At the ML-r2SCAN+rVV10 level, Rb14BaLa2Ti7Ag14Se32 [P1] shows a predicted VBM–CBM gap of 1.62 eV. According to ML-r2SCAN, Ag3Cu4Au2 [P3m1] has a predicted VBM–CBM gap of 0.00 eV. At the ML-r2SCAN level, LaNiSnH [Pnma] shows a predicted VBM–CBM gap of 0.00 eV. According to ML-r2SCAN, Cr2Rh9Zn [P4/mmm] has a predicted VBM–CBM gap of 0.00 eV. At the ML-r2SCAN+rVV10 level, RhAuSn2 [P-3m1] shows a predicted VBM–CBM gap of 0.00 eV. According to ML-r2SCAN, TiLi [Pm-3m] has a predicted VBM–CBM gap of 0.00 eV. According to ML-r2SCAN+rVV10, ordered Ba0.25Ca0.75S [P4/mmm] has a predicted VBM–CBM gap of 2.40 eV. According to ML-r2SCAN, YScNi [P4/nmm] has a predicted VBM–CBM gap of 0.00 eV.